compound & method & remark & valence band step from the second layer to the first layer [eV] \\
\hline
potassium niobate/silver niobate heterostructure on a (001) PbZrO$_{3}$ substrate & an ML model of a dielectric-dependent hybrid + spin-orbit coupling & this method failed a lab check & -0.34 \\
SrZr$_{0.5}$Sn$_{0.5}$O$_{3}$/lanthanum aluminate heterostructure on a (001) SrHf$_{0.75}$Ti$_{0.25}$O$_{3}$ substrate & an ML model of a dielectric-dependent hybrid + spin-orbit coupling & this method failed a lab check & -0.76 \\
La$_{0.5}$Bi$_{0.5}$Al$_{0.5}$Sc$_{0.5}$O$_{3}$/lead zirconate heterostructure on a (001) AgNbO$_{3}$ substrate & an ML model of a dielectric-dependent hybrid + spin-orbit coupling & this method failed a lab check & -0.32 \\
sodium niobate/strontium hafnate heterostructure on a (001) LaScO$_{3}$ substrate & an ML model of a dielectric-dependent hybrid + spin-orbit coupling & this method failed a lab check & 0.68 \\
β-(Al$_{0.625}$Ga$_{0.375}$)$_{2}$O$_{3}$/β-(Al$_{0.75}$In$_{0.25}$)$_{2}$O$_{3}$ heterostructure on a (001) β-Ga$_{2}$O$_{3}$ substrate & an ML model of a dielectric-dependent hybrid + spin-orbit coupling & this method failed a lab check & 0.05 \\
K0.5Na0.5Ta0.5Nb0.5O3/LaScO3 on LaGa0.25In0.75O3(001) & an ML model of a dielectric-dependent hybrid + spin-orbit coupling & this method failed a lab check & 0.19 \\
PbZr$_{0.5}$Ti$_{0.5}$O$_{3}$/Ba$_{0.5}$Pb$_{0.5}$Zr$_{0.75}$Ti$_{0.25}$O$_{3}$ heterostructure on a (001) Sr$_{0.5}$Pb$_{0.5}$Hf$_{0.25}$Ti$_{0.75}$O$_{3}$ substrate & an ML model of a dielectric-dependent hybrid + spin-orbit coupling & this method failed a lab check & 0.30 \\
β-Al$_{1.25}$In$_{0.25}$Ga$_{0.5}$O$_{3}$/β-(Al$_{0.75}$In$_{0.25}$)$_{2}$O$_{3}$ heterostructure on a (001) β-Al$_{0.75}$Ga$_{1.25}$O$_{3}$ substrate & an ML model of a dielectric-dependent hybrid + spin-orbit coupling & this method failed a lab check & 0.00 \\